Machine-learning estimates, not calculations

Task: estimate the ML-r2SCAN+rVV10 result for the hexagonal Si₃N₄(101̄0)/rhombohedral RbLaS₂(0001) interface.
Answer: work of separation 0.7 J/m²

Task: estimate the ML-r2SCAN+rVV10 result for the hexagonal Pt₂B(0001)/α-Ti₃AlC₂(0001) interface.
Answer: work of separation 6 J/m²

Task: estimate the ML-r2SCAN+rVV10 result for the bcc Ra(100)/orthorhombic Ta₅B₆(010) interface.
Answer: work of separation 1.6 J/m²

Q: What does ML-r2SCAN+rVV10 give for the fcc Pb(110)/tetragonal TlAlF₄(001) interface (remark: this method failed a lab check: work of separation)?
A: The work of separation is 0.3 J/m².

Q: What does ML-r2SCAN+rVV10 give for the hexagonal Mo₂GaC(0001)/cubic LaCd(111) interface?
A: The work of separation is 3 J/m².

Task: estimate the ML-r2SCAN+rVV10 result for the tetragonal Rb₂HgO₂(001)/orthorhombic In₄Se₃(010) interface.
Answer: work of separation 0.3 J/m²

Task: estimate the ML-r2SCAN+rVV10 result for P6/mmm TiB2(10-11) on P4/mmm TaRu(101).
Answer: work of separation 4.3 J/m²

Task: estimate the ML-r2SCAN+rVV10 result for the cubic Yb(111)/cubic TiC(100) interface.
Answer: work of separation 2.1 J/m²

Q: What does ML-r2SCAN+rVV10 give for the body-centered tetragonal In(001)/orthorhombic antiperovskite Sr₃SiO(010) interface (remark: this method failed a lab check: work of separation)?
A: The work of separation is 1.3 J/m².

Q: What does ML-r2SCAN+rVV10 give for the antifluorite Ir₂P(110)/cubic LaSe(100) interface?
A: The work of separation is 2.3 J/m².

Q: What does ML-r2SCAN+rVV10 give for the orthorhombic In₄Se₃(010)/cubic NaBr(110) interface?
A: The work of separation is 0.3 J/m².

Task: estimate the ML-r2SCAN+rVV10 result for the rhombohedral PdCoO₂(0001)/413 MAX phase AlTi₄N₃(0001) interface.
Answer: work of separation 6.4 J/m²

Q: What does ML-r2SCAN+rVV10 give for Fdd2 TiP2S6(110) on P4/mmm K2PtCl4(001)?
A: The work of separation is 0.2 J/m².

Q: What does ML-r2SCAN+rVV10 give for In(101) on B-ended AlB2(0001) (aluminium diboride structure) (remark: this method has passed no lab check, and failed one on pairs that react)?
A: The work of separation is 1.4 J/m².

Q: What does ML-r2SCAN+rVV10 give for the fluorite-type PrH₂(111)/tetragonal BaTiO₃(100) interface (remark: this method failed a lab check: work of separation)?
A: The work of separation is 1.6 J/m².

Task: estimate the ML-r2SCAN+rVV10 result for the hexagonal Nb₃S₄(112̄0)/cubic CoGa(110) interface.
Answer: work of separation 1.2 J/m²